Rough figures, taken from calculations and perturbed at random

Crystal & Space group & System & Functional & Remark & Result \\
\hline
4H-SiC & - & S on C's site next to Ti on Si's site & approximate HSE06 & - & reaction energy gain for S_C(+2) + Ti_Si(0) → S_C–Ti_Si(+2) 0.53 eV \\
Hf0.5Zr0.5O2 in hafnia's polar orthorhombic form, with Hf and Zr in alternate (001) planes & - & Ga substituting for Hf adjacent to a single N atom replacing O & approximate HSE06 & Ga_Hf–N_O(-4) can rearrange into a lower defect; some electrons of Ga_Hf–N_O(-4) may be the host's own; the host may rearrange around Ga_Hf–N_O(-4); some electrons of Ga_Hf(-3) may be the host's own; the host may rearrange around Ga_Hf(-3) & charge-conserving binding energy for Ga_Hf(-3) + N_O(-1) → Ga_Hf–N_O(-4) -0.42 eV \\
α-quartz SiO2 & - & carbon on the oxygen site paired with carbon on the oxygen site & approximate HSE06 & the host may rearrange around C_O–C_O(+2) & binding energy when E_F lies at the valence band's top 1.13 eV \\
monoclinic ZrO2 & - & complex of F at an O site and Y replacing a Zr atom & approximate HSE06 & - & binding energy (positive if they attract) (F_O(+1) + Y_Zr(-1) → F_O–Y_Zr(0)) 0.57 eV \\
wurtzite AlN & P63mc & one Zr atom in place of a host Al atom adjacent to an extra N atom between lattice sites & approximate HSE06 & - & binding energy (positive if they attract) (Zr_Al(+1) + N_i(+1) → Zr_Al–N_i(+2)) -0.35 eV \\
monoclinic HfO2 & - & Lu-on-Hf substitution with a single C atom replacing O as its nearest neighbour & approximate HSE06 & - & position of the +2/0 level above the VBM 3.13 eV \\